the CdxZn1−xO (x = 0.0625)/InxAl1−xN (x = 0.1875) interface, pseudomorphic on In0.1Ga0.9N(0001) was studied in ML-HSE06 + spin-orbit coupling (remark: this method failed a lab check), where its VBM of Cd0.0625Zn0.9375O relative to In0.1875Al0.8125N equals 0.40 eV.